Estimates, from a fitted model

For each compound: ML-estimated band gap [eV]; ML-estimated high-frequency dielectric constant; ML-estimated coefficient of thermal conductivity [W/(m K)]; ML-estimated linear thermal expansion coefficient [10⁻⁶/K]
Sr2MgO2.58Cl1.42 | 5.2 3.20 2.49 16.2
LiInB14 | 1.7 8.2 17.6 6.5
PrAl0.9La0.1O3 | 5.6 4.32 4.76 8.9
Ba3AlTe4Br | 2.5 5.4 0.58 20.0
K1.4Rb0.6Te | 2.7 3.33 1.60 31.8
Sn2SbS1.42Se0.58I3 | 1.6 8.8 0.461 21.6
Rb6FeSnS5 | 1.8 3.83 0.77 25.3
K4Bi1.98Sb0.02S5 | 1.8 5.2 0.78 27.8
Li2Ga2GeSe6 | 2.6 5.8 2.04 10.8
WZn2SeO7 | 4.4 3.47 1.55 13.3
Sr2CrCoCl10 | 2.6 3.31 0.74 22.0
Cd1.45In0.825Ga0.275Sn0.45O4 | 2.9 4.07 3.86 8.8
GeSbSe3 | 1.1 13.2 1.03 13.6
CdAs4 | 0.71 14.7 1.52 8.3
Ru(BiO3)2 | 0.63 11.3 2.89 9.8
Si0.05Zr1.81CoS4 | 0.72 12.3 2.01 11.8
Ba2Mg(BS3)2 | 3.6 4.43 1.27 15.6
AlH2.3F0.7 | 5.7 3.21 9.0 13.8
Sn2Br2I3 | 2.6 6.1 0.442 30.2
SrCe0.96Tb0.04CuSe3 (Pnma, #62) | 1.7 6.5 1.09 13.6
In2ZnSeO3 | 2.1 5.1 4.67 9.4
Pr2Ru2S7 | 0.8 11.7 2.33 10.9
Sn0.88In0.12S (Pnma, #62) | 1.1 12.0 0.69 15.7
Rb3Cr2AsSe11 | 1.2 6.3 0.67 24.9
La(InSe2)3 | 1.1 8.8 0.58 13.9
InP0.31Sb0.69 | 0.30 13.5 5.3 5.2
Sn0.33In0.67Bi2Te4 | 0.27 28.2 0.57 17.9
Cs0.05K0.95NaSe | 2.7 3.59 1.41 32.3
P1.01Au0.99 | 1.1 11.8 4.60 12.7
Si6O5N4F2 | 6.8 2.70 12.5 4.7
AsSCl | 2.7 5.6 1.61 29.0
BaNaSb3S6 | 1.9 7.5 0.64 19.5